Approximate values: calculated results with some random noise added.

Turning to substitutional Zn on Ge or Si sites at the Si0.5Ge0.5/Si(111) interface (at a coverage of 1.95 × 10¹⁴ atoms cm⁻²) (remark: the alloy is an ordered stand-in), the approximate HSE06 hybrid DFT segregation energy (from the interior of Si0.5Ge0.5) amounts to -0.01 eV.
Note on S in the Ti matrix (T = 600 K): free energy of segregation to grain boundaries with approximate r2SCAN meta-GGA is about -0.50 eV.
Method: approximate r2SCAN+rVV10 with HSE06 band edges; property: conduction offset (film less substrate); structure: a film of BaSe3(001) [P-42_1m] on GeAsSe(001) [Pnna]; value: -0.08 eV.
With approximate r2SCAN meta-GGA, the binding energy (positive if they attract) (N_O(-1) + Y_Sn(+1) → N_O–Y_Sn(0)) for the (N(O)–Y(Sn)) defect complex in α-tin monoxide (remark: N_O–Y_Sn(0) has rearranged away from the named sites) is about 0.4 eV.
Note that the approximate r2SCAN meta-GGA unrelaxed work of separation for the ZrO2/crystalline Mo3Pt interface, with 4.5 O/nm² at the interface (remark: a learned potential made the glass) is 2.51 J/m².
For GeS(001) [Pnma] deposited on Rb2Te(110) [Fm-3m], the approximate r2SCAN+rVV10 work of separation is 0.23 J/m².
Our approximate HSE06 hybrid DFT estimate of the transition level below conduction band (-1/-2) for the (F(O)–Ge(Y)) defect complex in bixbyite yttrium oxide is about 1.10 eV.
Question: For vacancy-assisted diffusion of substitutional N on S sites in bulk 2H-tungsten disulfide (P6_3/mmc, +1 charge state), what is the top of the highest hop in which the guest moves in approximate HSE06 hybrid DFT? Answer: about 3.84 eV.
Question: For the (V(Ca)–V(Ca)) defect complex in fluorite calcium fluoride (remark: the host may rearrange around v_Ca–v_Ca(0); the host may rearrange around v_Ca(0)), what is the binding energy (positive if they attract) (between neutral defects) in approximate HSE06 hybrid DFT? Answer: 1.34 eV.
For F on O's site next to Ga on Sn's site in rutile SnO2 (P42/mnm), approximate HSE06 hybrid DFT gives the binding energy (positive if they attract) (between neutral defects) as about 3.29 eV.
Using approximate r2SCAN+rVV10 with HSE06 band edges, we find that the electron barrier for Pt2Te3(0001) [R-3m]/CaSnF6(01-12) [R-3] (remark: this method failed a lab check: a barrier's change between two metals on one substrate) is about 0.9 eV.
The approximate r2SCAN with hybrid band edges result for the electron barrier of Sn0.8Ga0.2O1.9 on a GaN substrate (remark: a learned potential made the glass; this method failed a lab check: barrier for electrons) is -1.1 eV.
Approximate r2SCAN meta-GGA | the (Y(Ca)–V(Ca)) defect complex in α-calcium fluoride (remark: the host may rearrange around Y_Ca–v_Ca(-3); at or just beyond a band edge in HSE06) | transition level above valence band (-1/-3) | about 8.37 eV
The entry for the Ge/Si(111) interface records the approximate r2SCAN meta-GGA conduction band offset (Ge less Si) as 0.29 eV.
The binding energy (positive if they attract) (C_Al(+2) + Mg_Al(0) → C_Al–Mg_Al(+2)) for the (C(Al)–Mg(Al)) defect complex in α-alumina, according to approximate PBE0, is 0.7 eV.
If you need the metastable transition level below conduction band (-3/-4) for the (Ba(Hf)–Ca(Hf)) defect complex in monoclinic hafnium oxide, approximate HSE06 hybrid DFT gives 3.2 eV.
